Estimated by a model fitted to DFT

TiN(100)/cubic GeTe(110) | ML-estimated r²SCAN+rVV10 (remark: this method failed a lab check: work of separation) | work of separation: 0.87 J/m²
CuTe(001)/PrOBr(001) | ML-estimated r²SCAN+rVV10 (remark: this method failed a lab check: work of separation) | work of separation: 0.26 J/m²
VNi3(001)/InTaO4(010) | ML-estimated r²SCAN+rVV10 (remark: this method failed a lab check: work of separation) | work of separation: 3.05 J/m²
ScSe(100)/HfB2(11-20) | ML-estimated r²SCAN+rVV10 | work of separation: 2.37 J/m²
MnPt(001)/WN(0001) | ML-estimated r²SCAN+rVV10 | work of separation: 5.22 J/m²
NbIr3(110)/Ni2Ge(100) | ML-estimated r²SCAN+rVV10 | work of separation: 4.61 J/m²
Cu6Sn5(001)/TmAu(110) | ML-estimated r²SCAN+rVV10 | work of separation: 2.22 J/m²
Bi(0001)–CrB-structured NbB(010) interface | ML-estimated r²SCAN+rVV10 (remark: this method has passed no lab check, and failed one on pairs that react) | work of separation: 1.67 J/m²
SrTl(111)/hexagonal GaN(0001)B | ML-estimated r²SCAN+rVV10 (remark: this method failed a lab check: work of separation) | work of separation: 2.62 J/m²
NiB(110)/TiAlN2(110) [rock salt (100)] | ML-estimated r²SCAN+rVV10 | work of separation: 2.31 J/m²
NiAs(10-11)/IrO2(101) | ML-estimated r²SCAN+rVV10 | work of separation: 2.05 J/m²
Lu2WO6(001)/Cu3VS4(110) | ML-estimated r²SCAN+rVV10 | work of separation: 1.2 J/m²
Bi2Te3(0001)/CaSnF6(11-20) | ML-estimated r²SCAN+rVV10 | work of separation: 0.19 J/m²
Bi2O2Se(101)/Pb2OClF(111) | ML-estimated r²SCAN+rVV10 | work of separation: 1.04 J/m²
β-Co(110)/HfSiS(001) | ML-estimated r²SCAN+rVV10 | work of separation: 1.68 J/m²
TiGa3(001)/BeSe(100) | ML-estimated r²SCAN+rVV10 (remark: this method failed a lab check: work of separation) | work of separation: 1.89 J/m²